Estimates for ideal, clean interfaces

Q: What does ML-predicted r2SCAN+rVV10 give for ScGe (001) on a SrMg (111) substrate?
A: The W_sep is 1.62 J m-2.

Task: estimate the ML-predicted r2SCAN+rVV10 result for Pt₂Ge (101̄1) on a MgAg (110) substrate.
Answer: W_sep 2.82 J m-2

Task: estimate the ML-predicted r2SCAN+rVV10 result for Dy (0001) on a NbPd₃ (101) substrate.
Answer: W_sep 3.86 J m-2

Q: What does ML-predicted r2SCAN+rVV10 give for ZrB₂ (0001) on a WSi₂ (001) substrate?
A: The W_sep is 4.7 J m-2.

Q: What does ML-predicted r2SCAN+rVV10 give for Fd-3m LiGa(110) on Im-3m Li(111)?
A: The W_sep is 1.27 J m-2.

Q: What does ML-predicted r2SCAN+rVV10 give for VIr₃ (110) on a ScGe (001) substrate?
A: The W_sep is 4.42 J m-2.

Task: estimate the ML-predicted r2SCAN+rVV10 result for NiSi (011) on a Hf₂N₂S (0001) substrate (remark: this method failed a lab check: work of separation).
Answer: W_sep 1.93 J m-2

Task: estimate the ML-predicted r2SCAN+rVV10 result for NaInSe₂ (112̄0) on a HgCdTe₂ (100) [zincblende (110)] substrate.
Answer: W_sep 0.44 J m-2